La2Au3Si (P-6m2, #187) by ML-r²SCAN => modulus of rigidity (G) 27 GPa